Machine-learning estimates, not calculations

Calculations on Cmcm HfSi2(021) on F-43m AlP(110) with ML-r²SCAN+rVV10 (remark: this method failed a lab check: work of separation) yield a work of separation of 1.19 J m-2.
Calculations on P-3m1 TiS2(0001) on P-3m1 AgScSe2(10-10) with ML-r²SCAN+rVV10 yield a work of separation of 0.26 J m-2.
Calculations on PdGe(011) with a LiZn(111) overlayer with ML-r²SCAN+rVV10 yield a work of separation of 1.89 J m-2.
Calculations on Nb3B4(101) with a Bi3Se4(0001) overlayer with ML-r²SCAN+rVV10 yield a work of separation of 2.43 J m-2.
Calculations on Y2Si2O7(010) with a Ti3AlN(110) overlayer with ML-r²SCAN+rVV10 (remark: this method failed a lab check: work of separation) yield a work of separation of 2.68 J m-2.
With ML-r²SCAN+rVV10, we obtain for Li2PdO2(001) with a Zr5Te4(100) overlayer (remark: this method failed a lab check: work of separation) a work of separation of 0.56 J m-2.
With ML-r²SCAN+rVV10, we obtain for CrN(100) with a tetragonal MoO2(100) overlayer (remark: this method failed a lab check: work of separation) a work of separation of 0.94 J m-2.
Calculations on CaIn2P2(10-10) with a TlBr(110) overlayer with ML-r²SCAN+rVV10 yield a work of separation of 0.39 J m-2.
Calculations on CaAg(001) with a HfTe2(0001) overlayer with ML-r²SCAN+rVV10 yield a work of separation of 1.05 J m-2.
With ML-r²SCAN+rVV10, we obtain for the WSi2(001) (molybdenum disilicide structure)/Hf(0001) interface (remark: this method has passed no lab check, and failed one on pairs that react) a work of separation of 4.31 J m-2.
With ML-r²SCAN+rVV10, we obtain for Co2AlSi2(0001) with a FeSn(0001) overlayer a work of separation of 3.17 J m-2.
With ML-r²SCAN+rVV10, we obtain for cubic ZrO2(111) with a Bi3Se4(0001) overlayer (remark: this method failed a lab check: work of separation) a work of separation of 0.28 J m-2.